# Predictions of a model fitted to DFT for real and hypothetical materials (not first-principles results)

two-layer Al$_{2}$Se$_{5}$
functional: ML-r2SCAN+rVV10
remark: this method failed a lab check
work of separation: 0.269 J/m²

two-layer LaHBr$_{2}$
functional: ML-r2SCAN+rVV10
remark: this method failed a lab check
work of separation: 0.212 J/m²

bilayer PdS2
functional: ML-r2SCAN+rVV10
remark: this method failed a lab check
work of separation: 0.400 J/m²

two-layer SnV$_{2}$Se$_{6}$
functional: ML-r2SCAN+rVV10
remark: this method failed a lab check
work of separation: 0.333 J/m²

two-layer N$_{2}$SbTe$_{2}$
functional: ML-r2SCAN+rVV10
remark: this method failed a lab check
work of separation: 0.308 J/m²

two-layer InSiTe
functional: ML-r2SCAN+rVV10
remark: this method failed a lab check
work of separation: 0.258 J/m²

bilayer LiInBr4O12
functional: ML-r2SCAN+rVV10
remark: this method failed a lab check
work of separation: 0.510 J/m²

bilayer ZrOsS4
functional: ML-r2SCAN+rVV10
remark: this method failed a lab check
work of separation: 0.328 J/m²

two-layer Fe$_{2}$PSe$_{2}$
functional: ML-r2SCAN+rVV10
remark: this method failed a lab check
work of separation: 0.374 J/m²

two-layer VAgP$_{2}$Se$_{6}$
functional: ML-r2SCAN+rVV10
remark: this method failed a lab check
work of separation: 0.263 J/m²

two-layer Sr$_{2}$Al$_{2}$Te$_{5}$
functional: ML-r2SCAN+rVV10
remark: this method failed a lab check
work of separation: 0.249 J/m²

bilayer Hf2SiAsBr2
functional: ML-r2SCAN+rVV10
remark: this method failed a lab check
work of separation: 0.303 J/m²